Machine-learning estimates, not calculations

monoclinic Y2MoO6(100) covered by kesterite CZTS(100) by ML-r2SCAN+rVV10 -> interface separation energy 1.45 J m⁻²
Fm-3m Co(110) on P63/mmc Zr(10-11) by ML-r2SCAN+rVV10 -> interface separation energy 4.51 J m⁻²